A fitted model's guesses for materials that may not exist (not simulated directly).

| compound | symmetry | theory | minimum plasma frequency [eV] |
|---|---|---|---|
| Sr4Zn14NiAu | P2/m | ML-r2SCAN | 3.2 |